One useful number: Y2TiSi2SO12 has an ML-estimated thermal conductivity of 5.3 W m⁻¹ K⁻¹.